Note: every value here is a machine-learned estimate of the named method's result; none was calculated or measured. Some random noise has been added.

Using estimated HSE06, we find that the neutral complex binding energy for one O atom in an interstitial position and the Zr interstitial on neighbouring sites in rutile SnO2 is about 3.7 eV.
The entry for the CoAl(110)/TaN(10-10) (tungsten carbide structure) stack with 2.6 atoms/nm² of O between the layers (remark: not checked against measurements) records the estimated r2SCAN interfacial work of separation as 0.9 J/m2.
At the estimated r2SCAN level, the relaxed separation work for Os(0001) on C54-type TiSi2(010) with 6.2e14 atoms/cm² of Mn trapped beneath the film (remark: not checked against measurements) is 4.4 J/m2.
The estimated HSE06 result for the cluster binding energy (isolated neutral vacancy and dopants minus the neutral cluster) of a dopant-vacancy complex of composition SeAlV in germanium is about 2.89 eV.
System: In(101) deposited over O at a coverage of 0.33 ML on baddeleyite-type ZrO2(001) (remark: this method failed a lab check: a work of adhesion's change between two substrates); functional: estimated r2SCAN+rVV10; work of separation (relaxed, with the impurity staying on whichever surface gives the lower energy): 1.4 J/m².
Using estimated HSE06, we find that the defect-pair binding energy for a defect pair in SiGe, ordered as zinc blende (the real alloy is random) with one O atom in an interstitial position next to Au substituting for Si (remark: all defects neutral) is 0.5 eV.
The predicted association energy (energy released on pairing, with all species neutral) for the first-neighbour pair formed by Se on the Si sublattice and one Ge atom in place of a host Si atom in Si (Fd-3m), using estimated HSE06, is -0.1 eV.
When the Sb(0001)/B-ended HfB2(0001) (aluminium diboride structure) interface with Zr at an areal density of 8.8 nm^-2 (remark: not checked against measurements) is treated with estimated r2SCAN, the work of separation (relaxed separated slabs minus the joined interface, per unit area, with the impurity on its preferred side) is 2.4 J/m2.
The estimated r2SCAN+rVV10 result for the work of adhesion (energy per area to part the interface into relaxed surfaces, leaving the impurity where the energy is lower) of the Sr(111)/W-ended WC(0001) (tungsten carbide structure) junction incorporating 10.3 H atoms per square nanometre (remark: this method has passed no lab check, and failed one on pairs that react) is 1.8 J/m².
Result for Mn substituting for Si and an interstitial O atom in adjacent positions in the 4H-SiC lattice, estimated HSE06 level, binding energy (neutral pair relative to its separate neutral parts, positive if bound): 0.87 eV.
The entry for Ga on the Si sublattice sitting between the ErAs film and the Si(001) surface (remark: an idealized interface) records the estimated r2SCAN segregation energy as -0.73 eV.
The estimated HSE06 value of the defect-pair binding energy (all species neutral, positive for attraction) for the 1NN complex of the C_i defect with Br at a site normally held by Te in zinc-blende CdTe is about 1.38 eV.
The entry for the Cd(0001)/FeSi-type CoSi(110) interface with 2.5 atoms/nm² of Mn (remark: not checked against measurements) records the estimated r2SCAN relaxed work of separation (impurity left on the energetically preferred surface) as 1.54 J/m2.
Property: relaxed separation work (lower of the values for leaving the impurity on the film or on the substrate); system: Ni(001)/In2O3(110) (bixbyite structure) with H at an areal density of 11.0 nm^-2 between film and substrate (remark: not checked against measurements); estimated r2SCAN value: 1.4 J/m2.
For substitutional F on the Sb site directly beside Li at an interstitial site in GaSb (F-43m), the complex binding energy (sum of the two neutral formation energies minus that of the neutral pair) expected from estimated HSE06 is 1.0 eV.
